ML estimates for possibly hypothetical materials:

At the ML-hybrid DFT (HSE06) level, Ni4OF11 in P1 shows a predicted E_gap of 2.18 eV.
According to ML-hybrid DFT (HSE06), Er incorporated on the Pd sublattice in Nb2Pd3Se8 in Pbam, orthorhombic (remark: further charges may be stable; 4f levels left out) has a (+/0) charge transition level above the VBM of 0.80 eV.
At the ML-r2SCAN+U level, La2W2O9 in P21/c, monoclinic (remark: without LO-TO splitting) shows a maximum zone-center phonon frequency (no LO-TO splitting) of 903 1/cm.
According to ML-r2SCAN+rVV10, the (10-10) surface of SnBe in P-3m1 has a vacuum work function of 4.38 eV.
At the ML-DFT (r2SCAN) level, the neutral Y vacancy in Y3NbAl2 in P-6m2, hexagonal (Y-rich chemical potentials) shows a defect formation energy of 2.12 eV.
According to ML-r2SCAN with hybrid band edges, amorphous Nd0.6Tb0.4O1.29N0.14 on Ga2AsP (remark: a learned potential made the glass; this method failed a lab check; 4f levels left out) has a CBO (insulator relative to the semiconductor) of 1.18 eV.
At the ML-r2SCAN+rVV10 level, amorphous S44Lu56 (remark: a learned potential made the glass) shows a formation energy E_f of -1.72 eV/atom.
At the ML-r2SCAN+rVV10 with HSE06 band edges level, Au(111) on AlF3(11−20) (rhombohedral trifluoride structure) shows a Schottky barrier height for electrons of 2.08 eV.
At the ML-DFT (r2SCAN) level, LaGe in contact with Ge(111) shows an interface energy E_int of 0.39 J/m^2.
At the ML model of the study of a defect (r2SCAN+rVV10, against HSE06's band edges) level, Ag incorporated on the Cd sublattice in Cs2Cd3TeS3 in Pna21, orthorhombic (remark: further charges may be stable) shows an E_f(defect) at EF = (EV + EC)/2 for the most favorable chemical potentials of 0.33 eV.
At the ML-hybrid DFT (HSE06) level, ZnCr2Te4 in Fd-3m, cubic shows an ion-clamped dielectric constant of 11.5.
According to ML-r2SCAN+rVV10, a-Sb26Ge16P13Se45 (remark: a learned potential made the glass) has an E-modulus of 23.9 GPa.